Compound	Symmetry	Functional	Isochoric specific heat at 298 K [J/(g K)]
Rb2Zn4Ge3Se12	R-3	ML-r²SCAN+rVV10	0.311
SnCdMg2Cs6Te4S6	P1	ML-DFT (r2SCAN)	0.268
C4H8AgNO2S	P212121	ML-r²SCAN+rVV10	0.736
Ta2SrCaO7	Immm	ML-DFT (r2SCAN)	0.357
Co3Sb4	Fm-3m	ML-DFT (r2SCAN)	0.249
Al2MgTeO6	C2/c	ML-DFT (r2SCAN)	0.577
RuVMg2O6	R3	ML-DFT (r2SCAN)	0.624
AgGdBaS3	Cmcm	ML-r²SCAN+rVV10	0.282
ordered ZnSnAs1.5P0.5	C2	ML-DFT (r2SCAN)	0.298
ZnSeLi	Pmn21	ML-DFT (r2SCAN)	0.457
MoCaF6	R-3	ML-r²SCAN+U	0.679
Ta4GaSe9	P3m1	ML-DFT (r2SCAN)	0.219
Cu2MgGeTeSe3	Cm	ML-r²SCAN+rVV10	0.319
Li3POS3	Cmc21	ML-DFT (r2SCAN)	0.97
SnAlPdO6	P42nm	ML-DFT (r2SCAN)	0.463
Zr8N7	P4/mmm	ML-DFT (r2SCAN)	0.365